Estimates from a network trained on simulations for known or invented materials (not first-principles results)

[ML-HSE06+SOC] In0.1875Al0.1875Ga0.625As/In0.4375Al0.125Ga0.4375P on Si(001) (remark: this method failed a lab check): valence band lineup (In₀.₁₈₇₅Al₀.₁₈₇₅Ga₀.₆₂₅As measured from In₀.₄₃₇₅Al₀.₁₂₅Ga₀.₄₃₇₅P) = 0.55 eV
[ML-r2SCAN] Ag₂Mg₅ [Fdd2, orthorhombic]: formation enthalpy = -0.11 eV per atom
[ML-r2SCAN+rVV10] CaMg₈Zn₁₅S₂₄ [P1, triclinic], (011)-oriented surface, from the bulk band edges: valence band maximum below the vacuum level = 6.46 eV
[ML-r2SCAN] Sn₃O [Cmmm, orthorhombic], (021)-oriented surface: surface energy σ = 0.28 J/m2
[ML-r2SCAN] Sr₄HgSeS₄ [I4/m, tetragonal]: optical permittivity ε_opt = 5.22
[ML-r2SCAN] ruthenium diboride/3C-SiC(110) stack: areal energy density of the interface = 2.48 J/m2
[ML-HSE06+SOC] interface of GaSb₀.₅₆₂₅As₀.₄₃₇₅ with Ga₀.₈₇₅In₀.₁₂₅As on a (001) InP substrate (remark: this method failed a lab check): conduction band lineup (In₀.₁₂₅Ga₀.₈₇₅As measured from GaAs₀.₄₃₇₅Sb₀.₅₆₂₅) = -0.38 eV
[ML-r2SCAN] W-Zr-Ni glass (21 at.% Zr and 8 at.% Ni, balance W) (remark: a learned potential made the glass): ρ = 14.88 g/cm3
[ML-r2SCAN] K₂NaSr₆Cr₃O₁₈ [I4/m, tetragonal] (remark: without LO-TO splitting): ω_max(Γ) = 939 cm^-1
[an ML model of a learned potential] Si₂₆La₅.₇Y₃.₄Ti₂.₆O₄₄.₈N₁₇.₄ glass: ρ = 3.57 g/cm3
[ML-r2SCAN] Ca₅Ac₂ [I4/mmm, tetragonal], (001)-oriented surface: electron work function = 2.70 eV
[ML-r2SCAN+rVV10] Rb₂₄NaLi₇S₁₆ [P1̄, triclinic]: electron effective mass = 0.39 m_e